# Approximate values from a learned model (not simulated directly)

When Rb₂TeP₆Cl₁₈ (space group P3) (at a temperature of 300 K) is calculated with ML-r2SCAN+rVV10, the isotopically pure lattice thermal conductivity is 0.34 W/(m K).